Machine-learning estimates, not calculations

β-Ga2O3, Cu_Ga-Li_Ga pair by ML-HSE06 → neutral complex dissociation energy 1.04 eV
bixbyite Y2O3, Zr on the Y site paired with an extra, interstitial Mn atom by surrogate HSE06 → reaction energy gain for Zr_Y(+1) + Mn_i(+1) → Zr_Y–Mn_i(+2) 0.01 eV
bixbyite In2O3 (Ia-3), one H atom in an interstitial position as a nearest neighbour of a single Cu interstitial by ML-predicted HSE06 (remark: shallow levels aren't counted) → transition level above valence band (+3/+2) 1.03 eV
cubic Sc2O3 (Ia-3), Te_O substitutional defect as a nearest neighbour of Ti occupying one Sc site by estimated HSE06 → pair binding energy (Te_O(0) + Ti_Sc(0) → Te_O–Ti_Sc(0)) 0.8 eV
monoclinic HfO2, substitutional Cd on the Hf site and one C atom in place of a host Hf atom on neighbouring sites by surrogate HSE06 (remark: shallow levels aren't counted) → distance of the -1/-2 level below the conduction band 4.18 eV
C (Fd-3m), S atom occupying a C site next to a Cu_i interstitial by ML-predicted HSE06 (remark: shallow levels aren't counted) → E(+1/0) − E_VBM 3.61 eV
4H-SiC (P63mc), Se_C substitution paired with a Ni atom at an interstitial site by estimated HSE06 → complex binding energy, Se_C(0) + Ni_i(0) → Se_C–Ni_i(0) 0.78 eV
α-quartz SiO2 (P3221), substitutional Sr on the Si site directly beside Zn occupying one Si site by ML-HSE06 → Fermi-level-dependent binding energy at mid-gap -0.81 eV
wurtzite GaN, Be_Ga-Y_Ga complex by estimated HSE06 (remark: shallow levels aren't counted) → 0/-1 level relative to the VBM 0.57 eV
rhombohedral LaAlO3, N interstitial with charge -3 by ML-r2SCAN → hopping barrier for long-range diffusion 1.76 eV
zinc-blende GaAs, Se_As-Si_Ga complex by ML-predicted HSE06 → binding energy for all-neutral constituents -0.1 eV
2H-MoS2, O_S-Cl_i pair by estimated HSE06 (remark: shallow levels aren't counted) → transition level above valence band (+1/0) 0.84 eV
α-Al2O3, interstitial Mn beside Ti on the Al site by ML-estimated HSE06 (remark: shallow levels aren't counted) → transition level above valence band (-1/-2) 7.72 eV
quartz-type GeO2, Ti_Ge-Zr_Ge complex by ML-predicted HSE06 → neutral binding energy 0.05 eV
Y3Al5O12 (Ia-3d), W_i(+4), garnet by ML-predicted HSE06 → migration energy 1.58 eV
zinc-blende ZnS, Nb substituting Zn and migrating via a Zn vacancy in the -2 charge state by estimated r2SCAN → long-range migration barrier 1.58 eV
MgO (Fm-3m), Mn atom at an interstitial site in the +3 charge state, rock-salt by ML-r2SCAN → migration barrier 0.87 eV
diamond-cubic Ge, C on Ge's site next to K on Ge's site by ML-predicted HSE06 (remark: shallow levels aren't counted) → 0/-1 ionization level above the VBM 0.27 eV
β-Si3N4, Ti on Si's site next to interstitial Na by surrogate HSE06 (remark: shallow levels aren't counted) → transition level above valence band (-1/-2) 5.49 eV
zircon, ZrSiO4, N on O's site next to W on Zr's site by ML-estimated HSE06 → binding energy in the neutral charge state 2.67 eV
zinc-blende InP (F-43m), Cl interstitial with B occupying one In site as its nearest neighbour by estimated HSE06 (remark: shallow levels aren't counted) → E(+1/0) − E_VBM 0.94 eV
hafnon (HfSiO4), complex of a vacancy left by a missing Si atom and Be on the Si sublattice at nearest-neighbour separation by surrogate HSE06 (remark: shallow levels aren't counted) → ε(-1/-2) above the valence band maximum 2.11 eV
hexagonal BN, F interstitial beside Cl replacing a N atom by ML-estimated HSE06 (remark: shallow levels aren't counted) → transition level above valence band (0/-1) 4.9 eV
wurtzite ZnO, Na on Zn's site next to P on Zn's site by ML-estimated HSE06 (remark: shallow levels aren't counted) → transition level for +2/0 relative to the VBM 2.17 eV